Estimated by a model fitted to DFT

We ran surrogate HSE06 on the P_Si-Liᵢ associate in 4H-SiC (remark: shallow levels aren't counted) and found that its transition level ε(2+/0) measured from the VBM is 2.4 eV. We ran estimated HSE06 on the Mg_Al-Liᵢ associate in sapphire (Al₂O₃) and found that its binding energy ((Mg_Al-Liᵢ)• formed from Mg_Al× + Liᵢ•, positive means attraction) is 0.24 eV. We ran estimated HSE06 on the Si_La-Mnᵢ associate in hexagonal La₂O₃ (remark: shallow levels aren't counted) and found that its transition level ε(5+/4+) measured from the VBM is 1.33 eV. We ran ML-estimated HSE06 on chromium diffusing interstitially in BAs in F4̄3m (zinc-blende, q=+2) and found that its migration barrier is 2.15 eV.